Approximate values: calculated results with some random noise added.

At the approximate DFT-r2SCAN level, the segregation energy per defect for the Σ5(100) twist GB of Cu with its roomy lattice site vacant is about -0.51 eV.
For reference, the approximate r2SCAN (VASP, on a learned potential's structure, cutoff ev: 450, mesh ang: 32, semicore: True) segregation energy per defect for a Σ3(112) grain boundary in W with H at interstitial site 3 and substitutional Si at the tight site is about -0.1 eV.
Applied to a (20-21) grain boundary in Ru with its roomy atom taken out, approximate r2SCAN (Ansatz, relaxing) gives the segregation energy per defect as about -0.8 eV.
The segregation energy per defect for a (10-11) grain boundary in Ru with C at interstitial site 3, in a 2-fold supercell, according to approximate r2SCAN (Ansatz, on a learned potential's structure, coarse mesh), is about -0.1 eV.
The predicted segregation energy per defect for a (10-13) grain boundary in Ru with a vacancy at the expanded site, using approximate r2SCAN (VASP, on a learned potential's structure, coarse mesh), is about -0.64 eV.
If approximate DFT-r2SCAN is used for a Σ5(210) Rh GB with C_i at site 1, the resulting segregation energy per defect is -0.2 eV.
For reference, the approximate HSE06 (VASP, on a learned potential's structure, coarse mesh) segregation energy per defect for a Σ27(552) grain boundary in Mo with C in hole 2 and S for its tight atom is about -2.92 eV.
Density functional theory with approximate r2SCAN (Ansatz, relaxing) puts the segregation energy per defect for the Ru(10-11) GB with C_i at site 1 and C_i at site 2 at about -0.6 eV.
At the approximate LDA (Quantum ESPRESSO, on a learned potential's structure) level, the segregation energy per defect for the Ru(10-11) GB with S_i at site 1 and S_Ru at the small-volume site is -1.1 eV.
Checked the approximate r2SCAN (Ansatz, relaxing) segregation energy per defect for a Σ5(310) W GB with Cl_i at site 3 and got about -3.47 eV.
The entry for the P-doped Ir Σ11(113) GB (tight substitutional site) records the approximate r2SCAN (VASP, on a learned potential's structure, mesh ang: 32) segregation energy per defect as about -1.38 eV.
Evaluating the segregation energy per defect for a Σ13(320) grain boundary in W with its roomy atom taken out and its tight atom taken out with approximate r2SCAN (Ansatz, on a learned potential's structure, grain ang: 14, mesh ang: 32, relaxed ang: 10) gives about -1.68 eV.
Within approximate DFT-r2SCAN, the segregation energy per defect for the second variant of the Σ17(530) grain boundary in tungsten with boron occupying interstice 1 and carbon occupying interstice 2 comes to about -3.46 eV.
The segregation energy per defect obtained with approximate DFT-r2SCAN for the second configuration of the Rh Σ19(331) GB with interstitial H at site 2 and O substituted at the compressed site, in a 3-fold supercell is about -0.51 eV.
Approximate LDA (VASP, on a learned potential's structure, mesh ang: 32) segregation energy per defect for a Σ3 (110) twist boundary in molybdenum with sulfur replacing the host atom at the large-volume site: -0.61 eV.
In approximate DFT-r2SCAN, the segregation energy per defect associated with a Σ3(111) Rh GB with P inserted in cavity 1 is about -0.2 eV.
